Surrogate-model predictions for materials that may not exist:

Calculations on F at the O position (F_O) in HfBa2O4 [I4/mmm] (in the growth that favours it most) with ML-r2SCAN with HSE06 band edges (remark: further charges may be stable) yield a formation energy with the Fermi level at midgap of -1.1 eV. With ML-r2SCAN, we obtain for GaVSi2(001) surface [C2] a γ_surf of 1.7 J/m^2.